According to ML-r²SCAN, Ti28Nb4Cu3SnMo7Ir21 [I4/mmm] has a longitudinal wave velocity of 5.5 km/s.